Estimated by a model fitted to DFT

| Crystal | Functional | Remark | Work of separation [J/m²] |
|---|---|---|---|
| tetragonal TiAl₃(112) on cubic Sc₄C₃(110) | ML-r²SCAN+rVV10 | this method failed a lab check: work of separation | 1.91 |
| orthorhombic perovskite NdScO₃(100) on orthorhombic perovskite NaMgF₃(010) | ML-r²SCAN+rVV10 | - | 1.05 |
| cubic ThN(100) on orthorhombic AgCuS(010) | ML-r²SCAN+rVV10 | this method failed a lab check: work of separation | 1.84 |
| tetragonal NbAs(001) on cubic antiperovskite Sr₃BiN(100) | ML-r²SCAN+rVV10 | this method failed a lab check: work of separation | 1.72 |
| hexagonal Ti(101̄0) on orthorhombic GeSe(100) | ML-r²SCAN+rVV10 | this method failed a lab check: work of separation | 2.89 |
| orthorhombic Ag₂BaSnS₄(010) on cubic GaP(111)A | ML-r²SCAN+rVV10 | - | 1.04 |
| Fm-3m ErAs(100) on Fm-3m NdN(100) | ML-r²SCAN+rVV10 | this method failed a lab check: work of separation | 1.13 |
| R-3m RbTmS2(0001) on C2/m AlNbO4(110) | ML-r²SCAN+rVV10 | - | 0.38 |
| tetragonal Nb₅Te₄(110) on D03 LaMg₃(100) | ML-r²SCAN+rVV10 | - | 1.3 |
| cubic BP(111)B on cubic Li₂Te(110) | ML-r²SCAN+rVV10 | - | 0.74 |
| P3121 IrGe4(10-11) on I41/amd MoB(001) | ML-r²SCAN+rVV10 | - | 2.43 |
| α-Al(110) on trigonal Rb₂PtC₂(101̄0) | ML-r²SCAN+rVV10 | this method failed a lab check: work of separation | 0.34 |
| P63/mmc Hf(0001) on Pnma GdScO3(100) | ML-r²SCAN+rVV10 | this method failed a lab check: work of separation | 2.75 |
| fcc Cu(111) on tetragonal TiSb₂(101) | ML-r²SCAN+rVV10 | - | 2.15 |
| tetragonal PbTiO₃(100) on tetragonal BaTiO₃(100) | ML-r²SCAN+rVV10 | - | 2.59 |
| cubic LaSn₃(111) on chalcopyrite MgGeP₂(100) | ML-r²SCAN+rVV10 | this method failed a lab check: work of separation | 1.24 |
| rhombohedral Ca₂AsI(0001) on cubic CeO₂(111) | ML-r²SCAN+rVV10 | - | 0.17 |
| B2 SmRh(100) on monoclinic CoGe(110) | ML-r²SCAN+rVV10 | - | 3.82 |
| tetragonal AlInAs₂(112) [zincblende (110)] on cubic CdS(110) | ML-r²SCAN+rVV10 | - | 1.42 |
| R32 Ni3Se2(10-11) on R-3m Ba3V2O8(0001) | ML-r²SCAN+rVV10 | this method failed a lab check: work of separation | 0.34 |
| C2/m TaSb2(001) on Cmcm BaCu4S3(021) | ML-r²SCAN+rVV10 | this method failed a lab check: work of separation | 1.88 |
| R-3m KDyS2(10-14) on P-4m2 InGaAs2(001) [zincblende (100)] | ML-r²SCAN+rVV10 | - | 0.75 |
| cubic TaIr₃(100) on tetragonal InGaAs₂(001) [zincblende (100)] | ML-r²SCAN+rVV10 | this method failed a lab check: work of separation | 3.22 |
| L12 PaIr₃(100) on monoclinic As₂Te₃(100) | ML-r²SCAN+rVV10 | this method failed a lab check: work of separation | 3.16 |
| hexagonal Tm(101̄1) on cubic PdCu₃(110) | ML-r²SCAN+rVV10 | - | 3.74 |
| P3121 AlPO4(10-10) on R-3 ZnPtF6(01-12) | ML-r²SCAN+rVV10 | - | 1.06 |
| hexagonal Ti₂GaC(0001) on trigonal La₂O₃(0001) | ML-r²SCAN+rVV10 | this method failed a lab check: work of separation | 2.21 |
| orthorhombic MoP₂(010) on rhombohedral SrNiF₆(112̄0) | ML-r²SCAN+rVV10 | this method failed a lab check: work of separation | 1.36 |
| trigonal Ni₂In₃(011̄1) on orthorhombic Cs₂Se₃(110) | ML-r²SCAN+rVV10 | this method failed a lab check: work of separation | 0.61 |
| cubic GeTe(100) on cubic ZnS(110) | ML-r²SCAN+rVV10 | - | 0.28 |
| Fm-3m HfN(100) on P4/mbm KAlF4(001) | ML-r²SCAN+rVV10 | this method failed a lab check: work of separation | 0.23 |
| cubic LaPb₃(110) on cubic NaCl(100) | ML-r²SCAN+rVV10 | this method failed a lab check: work of separation | 0.35 |